ML-r²SCAN+rVV10 with HSE06 band edges gives the point defect Mg$_\text{Ga}$ in Ga$_2$ZnTe$_4$ [I$\bar{4}$] (remark: further charges may be stable) a trap level E$_t$ − E$_v$ (1−/0) of 0.1 eV.
ML-DFT-HSE06 predicts that interstitial Se in K3Rb2GdYVSe8 [P-3m1] (remark: further charges may be stable) has a trap level E$_t$ − E$_v$ (1−/0) of 1.1 eV.
ML-r²SCAN with HSE06 band edges predicts that the point defect V$_\text{Na}$ in NbNdNaKO$_5$ [P4/nmm] (remark: further charges may be stable; 4f levels left out) has a trap level E$_t$ − E$_v$ (1−/0) of 1.2 eV.
ML-DFT-HSE06 predicts that a missing La atom in CuMgLa₂O₅ [No. 14] (remark: further charges may be stable) has a trap level E$_t$ − E$_v$ (1−/0) of 0.6 eV.
ML-DFT-HSE06 gives vanadium replacing Pa in Pa$_2$BaO$_6$ [C2/m] (remark: further charges may be stable) a trap level E$_t$ − E$_v$ (1−/0) of 2.5 eV.
ML-r²SCAN with HSE06 band edges gives the point defect Sb$_\text{Sn}$ in Sn$_2$MgO$_5$ [Cmcm] (remark: further charges may be stable) a trap level E$_t$ − E$_v$ (1−/0) of 3.7 eV.
ML-DFT-r2SCAN predicts that the point defect Mg$_\text{Al}$ in Al$_2$O$_3$ [R$\bar{3}$c] (remark: further charges may be stable) has a trap level E$_t$ − E$_v$ (1−/0) of 1.3 eV.
ML-DFT-HSE06 gives the point defect F$_\text{O}$ in Rb$_3$CO$_3$F [R$\bar{3}$c] (remark: further charges may be stable) a trap level E$_t$ − E$_v$ (1−/0) of 3.4 eV.
ML-DFT-HSE06 gives v_S in CdSO₃ [R-3] (remark: further charges may be stable) a trap level E$_t$ − E$_v$ (1−/0) of 2.6 eV.
ML-DFT-HSE06 predicts that the point defect H$_\text{i}$ in NbYSrBaO$_6$ [P4$_2$/n] (remark: further charges may be stable) has a trap level E$_t$ − E$_v$ (1−/0) of 4.2 eV.
ML-DFT-HSE06 gives Mg on Al's site in CuAlTe2 [I-42d] (remark: further charges may be stable) a trap level E$_t$ − E$_v$ (1−/0) of 0.0 eV.
ML-r²SCAN+rVV10 with HSE06 band edges gives the point defect C$_\text{As}$ in Al$_2$CaBa$_2$As$_4$ [C2/m] (remark: further charges may be stable) a trap level E$_t$ − E$_v$ (1−/0) of 0.0 eV.
ML-DFT-HSE06 predicts that the point defect V$_\text{As}$ in Ga$_3$InAs$_4$ [P2$_1$/m] (remark: further charges may be stable) has a trap level E$_t$ − E$_v$ (1−/0) of 0.7 eV.
ML-r²SCAN with HSE06 band edges predicts that the point defect S$_\text{Bi}$ in Sc$_4$Bi$_2$S$_9$ [P$\bar{3}$c1] (remark: further charges may be stable) has a trap level E$_t$ − E$_v$ (1−/0) of 0.6 eV.
ML-r²SCAN with HSE06 band edges gives the point defect P$_\text{C}$ in C$_7$H$_9$CuIN [C2/c] (remark: further charges may be stable) a trap level E$_t$ − E$_v$ (1−/0) of 1.5 eV.
ML-DFT-HSE06 predicts that Dy on Ge's site in Sr3Al3Ge2SbO14 [P321] (remark: further charges may be stable; 4f levels left out) has a trap level E$_t$ − E$_v$ (1−/0) of 1.4 eV.
ML-r²SCAN+rVV10 with HSE06 band edges gives the point defect O$_\text{i}$ in CrLi$_4$O$_5$ [P$\bar{1}$] (remark: further charges may be stable) a trap level E$_t$ − E$_v$ (1−/0) of 2.3 eV.
ML-DFT-HSE06 gives the point defect Ba$_\text{i}$ in ZnTm$_2$BaO$_5$ [Pnma] (remark: further charges may be stable; 4f levels left out) a trap level E$_t$ − E$_v$ (1−/0) of 4.2 eV.
ML-r²SCAN with HSE06 band edges predicts that Al on Ge's site in SrGeO3 [Cmcm] (remark: further charges may be stable) has a trap level E$_t$ − E$_v$ (1−/0) of 1.4 eV.
ML-r²SCAN with HSE06 band edges predicts that the point defect V$_\text{Be}$ in Ga$_2$Be$_2$Se$_3$S [P$\bar{1}$] (remark: further charges may be stable) has a trap level E$_t$ − E$_v$ (1−/0) of 0.5 eV.
ML-DFT-HSE06 gives Li on Sr's site in Sr2Si [Pnma] (remark: further charges may be stable) a trap level E$_t$ − E$_v$ (1−/0) of 0.0 eV.
ML-r²SCAN+rVV10 with HSE06 band edges predicts that the point defect F$_\text{S}$ in DyCsS$_4$ [P4/nbm] (remark: further charges may be stable; 4f levels left out) has a trap level E$_t$ − E$_v$ (1−/0) of 0.3 eV.
ML-DFT-HSE06 gives Y on O's site in Li2O2 [P63/mmc] (remark: further charges may be stable) a trap level E$_t$ − E$_v$ (1−/0) of 2.9 eV.
ML-r²SCAN+rVV10 with HSE06 band edges predicts that the point defect N$_\text{S}$ in Zn$_4$P$_6$S$_{18}$ [C2/m] (remark: further charges may be stable) has a trap level E$_t$ − E$_v$ (1−/0) of 0.8 eV.
ML-r²SCAN with HSE06 band edges predicts that the point defect S$_\text{O}$ in In$_2$La$_2$BaO$_7$ [P4$_2$/mnm] (remark: further charges may be stable) has a trap level E$_t$ − E$_v$ (1−/0) of 4.0 eV.
ML-r²SCAN with HSE06 band edges predicts that the point defect V$_\text{As}$ in Mg$_2$Ge$_2$AsP$_3$ [C2] (remark: further charges may be stable) has a trap level E$_t$ − E$_v$ (1−/0) of 0.8 eV.
ML-DD-RSH-CAM predicts that the point defect Ta$_\text{i}$ in TaGaO$_4$ [Pbcn] (remark: further charges may be stable) has a trap level E$_t$ − E$_v$ (1−/0) of 5.1 eV.
ML-DFT-HSE06 predicts that the point defect C$_\text{Bi}$ in Bi$_2$Se$_3$ [Pnma] (remark: further charges may be stable) has a trap level E$_t$ − E$_v$ (1−/0) of 0.6 eV.
ML-DFT-HSE06 gives Cl vacancy in Pr2ClO2F [P4/nmm] (remark: further charges may be stable; 4f levels left out) a trap level E$_t$ − E$_v$ (1−/0) of 5.3 eV.
ML-DFT-HSE06 gives the point defect Mn$_\text{Zn}$ in ZnNa$_2$GeSe$_2$S$_2$ [Pmn2$_1$] (remark: further charges may be stable) a trap level E$_t$ − E$_v$ (1−/0) of 2.6 eV.
ML-r²SCAN+rVV10 with HSE06 band edges predicts that the point defect Mg$_\text{Al}$ in AlGa$_7$Sb$_8$ [F$\bar{4}$3m] (remark: further charges may be stable) has a trap level E$_t$ − E$_v$ (1−/0) of 0.0 eV.
ML-DFT-HSE06 predicts that the point defect F$_\text{O}$ in CuAg$_2$AsO$_4$ [P1] (remark: further charges may be stable) has a trap level E$_t$ − E$_v$ (1−/0) of 0.8 eV.